Values estimated by a neural network (not calculations):

CaGa$_{3}$Ag$_{8}$Pt$_{4}$ [#123] | ML-r2SCAN | plasma frequency: 5.30 eV
As2TeSeS [#14] | ML-r2SCAN+rVV10 | energy of formation: -0.09 eV per atom
a-Te$_{19}$Si$_{14.3}$O$_{66.7}$ | ML-r2SCAN+rVV10 (remark: a learned potential made the glass) | formation energy: -1.86 eV/atom
LiGd$_{4}$Fe$_{3}$Ir$_{8}$ [#221] | ML-r2SCAN | shear modulus: 61 GPa
Tb$_{2}$MgNi$_{6}$Al$_{7}$Si$_{2}$ [#65] | ML-r2SCAN | resistivity at 300 K: 12.6 μΩ cm
monolayer GaS on Rh(111) | ML-r2SCAN+rVV10 with HSE06 band edges (remark: this method failed a lab check) | electron barrier: 1.00 eV
a-Si$_{21.3}$Al$_{10.3}$Sr$_{5.1}$O$_{63.2}$ | ML-r2SCAN (remark: a learned potential made the glass) | predicted gap with tail states: 4.50 eV
VCo$_{2}$B$_{4}$ [#71], one cobalt and one vanadium atom with their lattice sites swapped, charge: 0 | ML-r2SCAN | energy to exchange two nearby atoms: 2.54 eV